Q: What does ML-r2SCAN give for W3Pd on amorphous HfO2 (remark: a learned potential made the glass)?
A: The unrelaxed work of separation is 2.26 J/m².

Q: What does ML-r2SCAN give for IrPb on top of amorphous HfO$_{2}$ (remark: a learned potential made the glass)?
A: The unrelaxed work of separation is 0.24 J/m².

Q: What does ML-r2SCAN give for Pt$_{3}$Sb on top of amorphous HfO$_{2}$ (remark: a learned potential made the glass)?
A: The unrelaxed work of separation is 0.63 J/m².

Task: estimate the ML-r2SCAN result for FeHf on amorphous HfSiO4 (remark: a learned potential made the glass).
Answer: unrelaxed work of separation 2.46 J/m²

Task: estimate the ML-r2SCAN result for CdV on top of amorphous ZrO$_{2}$ (remark: a learned potential made the glass).
Answer: unrelaxed work of separation 1.04 J/m²

Q: What does ML-r2SCAN give for OsSr on top of amorphous HfO$_{2}$, interfacial oxygen 4.5 nm⁻² (remark: a learned potential made the glass)?
A: The unrelaxed work of separation is 2.64 J/m².

Task: estimate the ML-r2SCAN result for Os$_{3}$Sr on top of amorphous Al$_{2}$O$_{3}$, interfacial oxygen 7 nm⁻² (remark: a learned potential made the glass).
Answer: unrelaxed work of separation 2.01 J/m²

Q: What does ML-r2SCAN give for Ta$_{3}$Be on top of amorphous HfO$_{2}$, interfacial oxygen 7 nm⁻² (remark: a learned potential made the glass)?
A: The unrelaxed work of separation is 2.90 J/m².

Q: What does ML-r2SCAN give for WZr on top of amorphous HfO$_{2}$, interfacial oxygen 2 nm⁻² (remark: a learned potential made the glass)?
A: The unrelaxed work of separation is 3.58 J/m².

Task: estimate the ML-r2SCAN result for crystalline RhWN$_{2}$ on top of amorphous Al$_{2}$O$_{3}$, interfacial oxygen 4.5 nm⁻² (remark: a learned potential made the glass).
Answer: unrelaxed work of separation 2.98 J/m²

Task: estimate the ML-r2SCAN result for largely disordered Al$_{3}$Pt on top of amorphous SiO$_{2}$ (remark: a learned potential made the glass).
Answer: unrelaxed work of separation 1.22 J/m²

Task: estimate the ML-r2SCAN result for crystalline Ta$_{3}$V on top of amorphous Al$_{2}$O$_{3}$, interfacial oxygen 4.5 nm⁻² (remark: a learned potential made the glass).
Answer: unrelaxed work of separation 2.25 J/m²